ZnMg₂Te₃ [Cc, no. 9], Va_{Te}, in the growth that favours it most | ML-r2SCAN with HSE06 band edges (remark: further charges may be stable) | formation energy with Fermi level in mid gap: 2.6 eV